# A fitted model's guesses for known or invented materials (not first-principles results)

Calculations on the (114) face of tetragonal Ca₂Ir₂Pt₂S₃ (I4̄m2) with an ML model of the study of adsorption in HSE06+D4 (starting from r2SCAN's structures) yield an O adsorption energy (HSE06+D4) of 0.00 eV.

With an ML model of the study of adsorption in HSE06 (starting from r2SCAN+rVV10's structures), we obtain for the (101̄4) face of rhombohedral LiVO₂ (R3̄m) an Ead of S using HSE06 of -0.40 eV.

Calculations on the (100) face of tetragonal Na₂CaSnO₄ (I4̄) with an ML model of the study of adsorption in HSE06+D4 (starting from r2SCAN's structures) yield a H adsorption energy (HSE06+D4) of -0.10 eV.

Calculations on the (001) face of orthorhombic Mg₅Rh₂Al (Immm) with ML-RPBE yield a RPBE-calculated oxygen adsorption energy ΔE_O* of -1.34 eV.

Calculations on the (0001) face of trigonal CuZr₄O₈ (P3m1) with ML-RPBE yield a DFT-RPBE CH₃ adsorption energy of 0.95 eV.

With an ML model of the study of adsorption in HSE06+D4 (starting from r2SCAN's structures), we obtain for the (110) face of orthorhombic La₅Ag₂N₂ (Ima2) a H adsorption energy (HSE06+D4) of -1.05 eV.

Calculations on the (110) face of cubic Ta₂Ru₆C (Fm3̄m) with ML-RPBE yield a DFT-RPBE CH₃ adsorption energy of 0.16 eV.

Calculations on the (112̄2) face of hexagonal Nb₃P₂N₂ (P6̄m2) with ML-r2SCAN meta-GGA yield a DFT-r2SCAN adsorption energy of atomic hydrogen of -0.81 eV.